- Ni4SiO7 (P63): ML-r²SCAN+U me* along c 4.3 m_e
- Al0.9375Ga0.0625As0.6875P0.3125–GaAs heterointerface, strained to AlAs0.4375P0.5625 (001): ML-HSE06 + SOC estimated Eg(second layer) 1.39 eV